Estimates, from a fitted model

Columns: ML-estimated coefficient of linear thermal expansion [10⁻⁶/K]; ML-estimated shear modulus G [GPa]; ML-estimated melting temperature [kelvin]; ML-estimated formation energy [eV per atom]
SrGe2(BiO4)2, 8, 33.4, 1308, -1.93
Sr9TiSi3O5, 14, 33.7, 1652, -1.86
Y3SbO3, 12, 44.0, 2116, -3.12
Lu1.99Yb0.01O3, 7.8, 75, 2740, -3.92
Dy3AlSn3, 13, 41.3, 1563, -0.74
Nb0.7062Ta0.3638S2, 11, 34.5, 1608, -1.22
Ba4ErB3O10, 11, 34.8, 1779, -3.22
CeGeO4, 5.9, 64, 1779, -2.84